Compound; Space group; Theory; Result
trigonal MgSnSeO6; P321, trigonal; ML-r2SCAN meta-GGA; vibrational free energy (200 K) 72 meV/atom
tetragonal CrRhZn; I4mm, tetragonal; ML-r2SCAN meta-GGA; interband ε2 (0.75 eV) 36